Surrogate-model predictions

Crystal	Theory	Work of separation (WoS) [J m-2]
C49 ZrSi2(001)/tetragonal TaMoN(001) stack	ML-predicted r2SCAN+rVV10	1.7